triclinic LiSrGaAl₂N₄ [No. 2] / ML-r2SCAN, without spin-orbit coupling, over all directions / me* 0.42 mₑ